Q: What does ML-r²SCAN+rVV10 give for a-Hf0.75Ge0.25O2 (remark: a learned potential made the glass)?
A: The Young's modulus E is 127 GPa.

Q: What does ML-r²SCAN+rVV10 give for amorphous magnesium silicon oxynitride (Si/(Mg+Si) = 0.43, N/(N+O) = 0.62) (remark: a learned potential made the glass)?
A: The Young's modulus E is 160 GPa.

Q: What does ML-r²SCAN+rVV10 give for amorphous Sb40Ge8Se43Te9 (remark: a learned potential made the glass)?
A: The Young's modulus E is 20.9 GPa.

Q: What does ML-r²SCAN+rVV10 give for amorphous Al27Si26Ge26B21 oxide (remark: a learned potential made the glass)?
A: The Young's modulus E is 59 GPa.

Task: estimate the ML-r²SCAN+rVV10 result for a-As0.78Sn0.13Te0.09 (remark: a learned potential made the glass).
Answer: Young's modulus E 33.5 GPa

Q: What does ML-r²SCAN+rVV10 give for a-Sn0.63Ga0.31In0.06Ox (remark: a learned potential made the glass)?
A: The Young's modulus E is 130 GPa.

Q: What does ML-r²SCAN+rVV10 give for a-Al0.52Nb0.3Hf0.12Si0.06O1.89 (remark: a learned potential made the glass)?
A: The Young's modulus E is 120 GPa.

Task: estimate the ML-r²SCAN+rVV10 result for a-Bi0.77La0.13Zn0.1O1.45 (remark: a learned potential made the glass).
Answer: Young's modulus E 43.9 GPa

Task: estimate the ML-r²SCAN+rVV10 result for a-Pb0.62Hf0.38O1.38 (remark: a learned potential made the glass).
Answer: Young's modulus E 50.5 GPa

Task: estimate the ML-r²SCAN+rVV10 result for amorphous Hf39P37Mo19Zr5 oxide (remark: a learned potential made the glass).
Answer: Young's modulus E 73 GPa

Q: What does ML-r²SCAN give for W0.84Si0.16 amorphous alloy (remark: a learned potential made the glass; the modulus is about 15% above a fully relaxed glass's)?
A: The Young's modulus E is 232 GPa.

Task: estimate the ML-r²SCAN+rVV10 result for a-Te0.75Si0.16Ge0.09 (remark: a learned potential made the glass).
Answer: Young's modulus E 17.8 GPa